# A fitted model's guesses for materials that may not exist (not simulated directly)

1. Ge4H10F2N6O4Zn [P21/c]: ML-r²SCAN with spin–orbit coupling VB spin splitting 0.00 meV